Output of a DFT surrogate (not simulated directly).

Crystal; Symmetry; Case; Method; Remark; (+1/0) donor level above the valence band [eV]
Mg4Ta2O9; P63/m; W on Ta's site; ML-DD-RSH-CAM; further charges may be stable; 5.0
ordered Zn0.75Cd0.25Se; I-42m; native Zn interstitial; ML-r2SCAN with HSE06 band edges; further charges may be stable; 2.0
Ba2B4Se13; P21/c; Cl substituting for Se; ML-DD-RSH-CAM; further charges may be stable; 1.0
ScNpMoO6; P42nm; native O interstitial; ML-r2SCAN with HSE06 band edges; further charges may be stable; 0.6
SbCNS3F6; P-1; H at an interstitial site; ML-HSE06 hybrid DFT; further charges may be stable; 1.2
Ca2GeO4; Pnma; La substituting for Ca; ML-DD-RSH-CAM; further charges may be stable; 6.9
Ag2MgSiS4; Pc; antisite Mg on the Si sublattice; ML-HSE06 hybrid DFT; further charges may be stable; 0.3
ordered Ga0.25Al0.75N; P-43m; C substituting for N; ML-HSE06 hybrid DFT; further charges may be stable; 0.7
Sc2Te3O12; Pbcn; antisite Sc on the Te sublattice; ML-DD-RSH-CAM; further charges may be stable; 2.7
ordered Ge0.25Si0.75; Pmma; Al substituting for Ge; ML-HSE06 hybrid DFT; further charges may be stable; 0.0
ScSbSe3; P21/m; Sb on Sc's site; ML-DD-RSH-CAM; further charges may be stable; 0.0
Na3VSe4; I-42m; antisite Se on the vanadium sublattice; ML-r2SCAN+rVV10 with HSE06 band edges; further charges may be stable; 0.8
Bi2O2Se; R-3m; antisite Se on the Bi sublattice; ML-DD-RSH-CAM; further charges may be stable; 0.8
LaNO4; I41/amd; vacant O site; ML-HSE06 hybrid DFT; further charges may be stable; 1.5
NZP-type KZr2(AsO4)3; -; native As interstitial; ML-r2SCAN with HSE06 band edges; further charges may be stable; 4.2
Ag2MgSnSe4; I-4; vacant Ag site; ML-HSE06 hybrid DFT; further charges may be stable; 0.0
Sr2BiV3O11; P-1; Mo substituting for vanadium; ML-r2SCAN with HSE06 band edges; further charges may be stable; 3.0
CaSe2; C2/c; N on Se's site; ML-r2SCAN+rVV10 with HSE06 band edges; further charges may be stable; 0.3
Mg2ZnO3; R3m; F substituting for O; ML-HSE06 hybrid DFT; further charges may be stable; 3.9
Ag2HgCS4; Pmn21; antisite S on the C sublattice; ML-HSE06 hybrid DFT; further charges may be stable; 0.5
K5Nd4Si4O16F; R3m; F vacancy; ML-HSE06 hybrid DFT; "further charges may be stable; 4f levels left out"; 4.7
AgAlSe2; I-42d; antisite Se on the Al sublattice; ML-HSE06 hybrid DFT; further charges may be stable; 0.7
BaTeO4; I41/a; interstitial Ba; ML-r2SCAN with HSE06 band edges; further charges may be stable; 3.4
Be(NO3)2; Pa-3; Y substituting for Be; ML-DD-RSH-CAM; further charges may be stable; 5.8
CdSnAs2; I-42d; vacant Cd site; ML-r2SCAN with HSE06 band edges; further charges may be stable; 0.1
CdGa2O4; Fd-3m; native O interstitial; ML-r2SCAN with HSE06 band edges; further charges may be stable; 1.2
Rb2C2; Pnma; native C interstitial; ML-r2SCAN with HSE06 band edges; further charges may be stable; 2.1
Zn2Ti3O8; P4332; H at an interstitial site; ML-DD-RSH-CAM; further charges may be stable; 4.7
BaY4Si5O17; P21/m; Nd substituting for Ba; ML-r2SCAN with HSE06 band edges; "further charges may be stable; 4f levels left out"; 5.6
Na2HgO2; I4/mmm; N substituting for O; ML-r2SCAN with HSE06 band edges; further charges may be stable; 0.9
SrCuAtO6; P312; vacant O site; ML-DD-RSH-CAM; further charges may be stable; 2.1
Cs3IO5; Cmcm; N on O's site; ML-r2SCAN with HSE06 band edges; further charges may be stable; 1.4